ML estimates for possibly hypothetical materials

## radium hafnium cerium oxide Ra6Hf5CeO18 (space group #12)
ML-DFT (r2SCAN) results
static dielectric constant κ: 38.3

## CaAlBTe2O10 (space group #14)
ML-DFT (r2SCAN) results
static dielectric constant κ: 10.2

## K9Rb6Lu3Sc10Fe2O30 (space group #2)
ML-DFT (r2SCAN) results
static dielectric constant κ: 14.5

## Sr2TiSiO6 (space group #1)
ML-DFT (r2SCAN) results
static dielectric constant κ: 16.9

## lithium niobium telluride Li3NbTe4 (space group #215)
ML-r2SCAN+rVV10 results
static dielectric constant κ: 5.39

## Bi2O2(SO4) (space group #68)
ML-DFT (r2SCAN) results
static dielectric constant κ: 55.8

## Li2BeSbPO7 (space group P212121)
ML-hybrid DFT (HSE06) results
static dielectric constant κ: 7.7

## radium cerium tantalum oxide Ra2CeTaO6 (space group #12)
ML-r2SCAN+U and HSE06 results
static dielectric constant κ: 32.9